YIr2/ZnO(000-1) metal-semiconductor junction by ML-DFT-r2SCAN -> interface energy E_int -2.48 J/m²
film of largely disordered Cu3Ba on ZrO2 by ML-DFT-r2SCAN (remark: a learned potential made the glass) -> work of adhesion W_ad for rigid separation 2.41 J/m²
Ba2Zn(H2P2O7)2·2H2O (P-1) by ML-r2SCAN and HSE06 -> static dielectric constant ε_0 7.2
amorphous Si–Sc–O (27.9 at.% Si, 6.5 at.% Sc and 65.6 at.% O) by an ML model of a learned potential -> density 2.38 g/cc